# Predictions of a model fitted to DFT for known or invented materials (not first-principles results)

Calculations on the ZrRu(110) [Pm$\bar{3}$m]/Si$_{3}$Ge(112) [P$\bar{4}$m2] [diamond structure (110)] contact with ML-r2SCAN+rVV10 with HSE06 band edges (remark: this method failed a lab check) yield an electron barrier of 0.33 eV.

With ML-r2SCAN+rVV10 with HSE06 band edges, we obtain for the Ti$_{2}$AlC(0001) [P6$_{3}$/mmc]/ScAuSn(110) [F$\bar{4}$3m] contact (remark: this method failed a lab check) an electron barrier of 0.23 eV.

Calculations on the ScGe$_{2}$(010) [Cmcm]/TbAsO$_{4}$(110) [I4$_{1}$/amd] contact with ML-r2SCAN+rVV10 with HSE06 band edges (remark: this method failed a lab check; 4f levels left out) yield an electron barrier of 1.02 eV.

With ML-r2SCAN+rVV10 with HSE06 band edges, we obtain for the In(101) [I4/mmm]/Bi$_{2}$Se$_{3}$O$_{10}$(110) [C2/c] contact (remark: this method failed a lab check) an electron barrier of 1.06 eV.

With ML-r2SCAN+rVV10 with HSE06 band edges, we obtain for Pm-3m Ti3AlN(100) on F-43m BeSe(110), fit 2 (remark: this method failed a lab check) an electron barrier of 1.15 eV.

Calculations on Fm-3m ScSb(100) on Pnma SrSnO3(010) with ML-r2SCAN+rVV10 with HSE06 band edges (remark: this method failed a lab check) yield an electron barrier of -0.01 eV.

With ML-r2SCAN+rVV10 with HSE06 band edges, we obtain for the ScPd$_{3}$(110) [Pm$\bar{3}$m]/Te$_{4}$O$_{9}$(0001) [R$\bar{3}$] contact (remark: this method failed a lab check) an electron barrier of 0.56 eV.

With ML-r2SCAN+rVV10 with HSE06 band edges, we obtain for the Sb$_{2}$Te(0001) [P$\bar{3}$m1]/GaAs(111)B [F$\bar{4}$3m] contact, coincidence cell 2 (remark: this method failed a lab check) an electron barrier of 1.14 eV.

Calculations on the NdHg(111) [Pm$\bar{3}$m]/RuGa$_{2}$(111) [Fddd] contact with ML-r2SCAN+rVV10 with HSE06 band edges (remark: this method failed a lab check; 4f levels left out) yield an electron barrier of 0.86 eV.

Calculations on the Hf$_{5}$Ge$_{3}$(10$\bar{1}$0) [P6$_{3}$/mcm]/NaBr(100) [Fm$\bar{3}$m] contact, coincidence cell 2 with ML-r2SCAN+rVV10 with HSE06 band edges (remark: this method failed a lab check) yield an electron barrier of 0.56 eV.

Calculations on P63/mmc Zr(10-10) on I4/mcm Ba3SiO5(001) with ML-r2SCAN+rVV10 with HSE06 band edges (remark: this method failed a lab check) yield an electron barrier of 1.96 eV.

Calculations on C2/m CuAl(10-1) on Immm CsS(011) with ML-r2SCAN+rVV10 with HSE06 band edges (remark: this method failed a lab check) yield an electron barrier of 1.71 eV.

With ML-r2SCAN+rVV10 with HSE06 band edges, we obtain for the Rh$_{2}$P(111) [Fm$\bar{3}$m]/BaF$_{2}$(111) [Fm$\bar{3}$m] contact (remark: this method failed a lab check) an electron barrier of 3.26 eV.

With ML-r2SCAN+rVV10 with HSE06 band edges, we obtain for the Ta$_{2}$GaC(0001) [P6$_{3}$/mmc]/VFeSb(100) [F$\bar{4}$3m] contact (remark: this method failed a lab check) an electron barrier of 0.65 eV.

With ML-r2SCAN+rVV10 with HSE06 band edges, we obtain for the LaZn$_{5}$(10$\bar{1}$0) [P6/mmm]/BaSnO$_{3}$(100) [Pm$\bar{3}$m] contact (remark: this method failed a lab check) an electron barrier of -0.70 eV.

Calculations on I41/amd YSi2(103) on I-42d SiO2(101) with ML-r2SCAN+rVV10 with HSE06 band edges (remark: this method failed a lab check) yield an electron barrier of 2.87 eV.